Approximate values from a learned model for materials that may not exist (not calculations)

According to ML-DFT-r2SCAN, the V_Rh^0 defect in Hg2Rh4Fe2MgH (space group I4/mmm) (Rh-rich limit) has a formation enthalpy of 0.86 eV.
According to ML-DFT-r2SCAN, a neutral Ti vacancy in Ti8Ru13Ga7 (space group R3m) (Ti-rich) has a formation enthalpy of 2.51 eV.
According to ML-DFT-r2SCAN, a neutral N vacancy in Ge4MoN2O8 (space group I222) (N-rich) has a formation enthalpy of 2.43 eV.
According to ML-DFT-r2SCAN, the V_Sn^0 defect in Au16Pt3Sn8Ni7Li14 (space group Pmmn) (Sn-rich limit) has a formation enthalpy of 1.94 eV.
According to ML-DFT-r2SCAN, the V_S^0 defect in PbFCl-type NdSF (S-rich limit) has a formation enthalpy of 3.79 eV.
At the ML-DFT-r2SCAN level, the V_Cu^0 defect in CuIr2Sc3 (space group P-3m1) (Cu-rich limit) shows a formation enthalpy of 0.39 eV.
At the ML-DFT-r2SCAN level, the V_C^0 defect in Hf4LaC6 (space group Cmcm) (C-rich limit) shows a formation enthalpy of 0.34 eV.
At the ML-DFT-r2SCAN level, the V_O^0 defect in PtBi2O4 (space group Cmce) (O-rich limit) shows a formation enthalpy of 2.49 eV.
At the ML-r²SCAN+rVV10 level, a neutral Ga vacancy in Ca3Ga2As4 (space group Pnnm) (Ga-rich) shows a formation enthalpy of 2.56 eV.
According to ML-DFT-r2SCAN, the V_Cu^0 defect in Cu4RuGeP2 (space group P4/nmm) (Cu-rich limit) has a formation enthalpy of -0.03 eV.
According to ML-DFT-r2SCAN, the V_N^0 defect in PtCa2N2 (space group Immm) (N-rich limit) has a formation enthalpy of 1.79 eV.
According to ML-DFT-r2SCAN, the V_Sr^0 defect in In9Ir2Sr (space group P6/mmm) (Sr-rich limit) has a formation enthalpy of 1.80 eV.
According to ML-DFT-r2SCAN, the v_Mo^0 defect in V3Si3Mo5C2 (space group P63/mcm) (Mo-rich limit) has a formation enthalpy of 1.91 eV.
At the ML-r²SCAN+D4 level, a neutral S vacancy in GeTaS3 (space group Pnma) (S-rich) shows a formation enthalpy of 2.28 eV.
According to ML-DFT-r2SCAN, the V_N^0 defect in Y2ScN3 (space group C2/m) (N-rich limit) has a formation enthalpy of 3.01 eV.
At the ML-DFT-r2SCAN level, a neutral N vacancy in WZr4N5 (space group R-3m) (N-rich) shows a formation enthalpy of 1.38 eV.